Output of a DFT surrogate for real and hypothetical materials (not first-principles results).

According to ML-r²SCAN, Sc5Cu2Al4 in Pbam has an estimated energy band gap of 0.00 eV.
According to ML-r²SCAN, BaTiF6 (barium hexafluorotitanate) in P-1 has a hole effective mass mh* of 7.3 m₀.